ML estimates for real and hypothetical materials.

- ScMgZrPd (112) [P4mm, No. 99]: ML-r²SCAN electron work function 3.60 eV
- Li2AgRe8 (001) [P4/mmm, No. 123]: ML-r²SCAN electron work function 3.32 eV
- Ce2W2Si2C (131) [C2/m, No. 12]: ML-r²SCAN electron work function 3.59 eV
- PaTc2Na2 (310) [I4/mmm, No. 139]: ML-r²SCAN electron work function 2.84 eV